orthorhombic Nb5B6(010)/cubic Li3Sb(100) Schottky contact; ML-r2SCAN+rVV10 with HSE06 band edges (remark: this method failed a lab check); electron barrier 0.3 eV
amorphous Si0.52Al0.24Ti0.24OxNy (N/(N+O) = 0.39); ML-r2SCAN (remark: a learned potential made the glass); predicted gap with tail states 2.0 eV
amorphous La0.29Y0.25Hf0.24Nb0.22O1.84; ML-r2SCAN+rVV10 (remark: a learned potential made the glass); Young's modulus 102 GPa
amorphous Sr60Si40 oxide; ML-r2SCAN (remark: a learned potential made the glass); static dielectric constant 10
Zn0.75Cd0.25S0.75Te0.25/In0.0625Al0.25Ga0.6875As on GaAs(001); ML-HSE06 + SOC (remark: this method failed a lab check); electron barrier from the first layer into the second 0.2 eV
SnCdRb2Cl6 (R-3); ML-r2SCAN; bulk modulus 27 GPa
amorphous As19Ga40Se41; ML-r2SCAN with HSE06's shift (remark: a learned potential made the glass; this method failed a lab check); predicted Tauc gap 1.5 eV
Ac2CuAsSe2 (I-4m2), (116) surface plane, from the bulk band edges; ML-r2SCAN; ionization potential 3.9 eV
Cr3CoSc4 (Pmm2), neutral point defect V_Co, Co-rich; ML-r2SCAN; defect formation energy 1.1 eV
Bi2Te3 monolayer in contact with Td-WTe2; ML-r2SCAN+rVV10; unrelaxed work of separation 0.2 J/m²
KRuMgO6 (P-31c); ML-r2SCAN (remark: without LO-TO splitting); top optical phonon 765 cm⁻¹
Rh4Pt18AgCd (I4/mcm); ML-r2SCAN; predicted band gap 0.0 eV
Eu2O(CN2)2 (C2/c); ML-GW (G0W0@r2SCAN); predicted band gap 1.9 eV
orthorhombic Sr2Ta2O7(010)/bcc W(100); ML-r2SCAN+rVV10 (remark: this method failed a lab check); work of separation 1.9 J/m²
In2MnGeO6 (R3); ML-r2SCAN+U (remark: without LO-TO splitting); top optical phonon 652 cm⁻¹
amorphous Mo45Si43P12 oxide; ML-r2SCAN+rVV10 (remark: a learned potential made the glass); formation energy -2.5 eV/atom